Estimated by a model fitted to DFT

Task: estimate the ML-r2SCAN+rVV10 result for a film of CaZn₂As₂(0001) on ZnV₂O₆(201).
Answer: separation work 0.73 J m⁻²

Q: What does ML-r2SCAN+rVV10 give for a film of Nb₂AlC(0001) on Ti(10-11)?
A: The separation work is 4.59 J m⁻².

Q: What does ML-r2SCAN+rVV10 give for a film of ZrH₂(101) on TbZn(111)?
A: The separation work is 2.06 J m⁻².

Q: What does ML-r2SCAN+rVV10 give for a film of LaRu₂(111) on cubic HfO₂(111) (remark: this method failed a lab check: work of separation)?
A: The separation work is 1.38 J m⁻².

Q: What does ML-r2SCAN+rVV10 give for a film of Mo₅Ge₃(110) on PtAl(110)?
A: The separation work is 3.84 J m⁻².

Task: estimate the ML-r2SCAN+rVV10 result for a film of AlInAs₂(100) [zincblende (110)] on InAs(110).
Answer: separation work 1.59 J m⁻²

Task: estimate the ML-r2SCAN+rVV10 result for a film of cubic TaN(100) on Pd₅B₂(201).
Answer: separation work 2.71 J m⁻²

Q: What does ML-r2SCAN+rVV10 give for a film of PtSb(10-10) on Nb₂Se(100)?
A: The separation work is 1.35 J m⁻².

Q: What does ML-r2SCAN+rVV10 give for Ccce AuSn4(001) on Fm-3m Yb(111)?
A: The separation work is 2.14 J m⁻².

Q: What does ML-r2SCAN+rVV10 give for a film of SrMoO₄(001) on ZnGa₂Se₄(100)?
A: The separation work is 0.27 J m⁻².

Task: estimate the ML-r2SCAN+rVV10 result for a film of Cu₂ZnSiTe₄(001) on ZnTe(100).
Answer: separation work 0.81 J m⁻²

Task: estimate the ML-r2SCAN+rVV10 result for a film of Co₂Si(100) on TiSi₂(010) [Cmcm].
Answer: separation work 5.6 J m⁻²

Q: What does ML-r2SCAN+rVV10 give for a film of Al(100) on FePt(001)?
A: The separation work is 5.6 J m⁻².

Q: What does ML-r2SCAN+rVV10 give for a film of CoSi₂(110) on LaS(100)?
A: The separation work is 1.92 J m⁻².

Q: What does ML-r2SCAN+rVV10 give for the MgB₂(10−11)–Zr(0001) interface (remark: this method has passed no lab check, and failed one on pairs that react)?
A: The ideal work of separation (W_sep) is 3.93 J m⁻².

Task: estimate the ML-r2SCAN+rVV10 result for a film of WSi₂(101) on YCu₅(10-10).
Answer: separation work 3.22 J m⁻²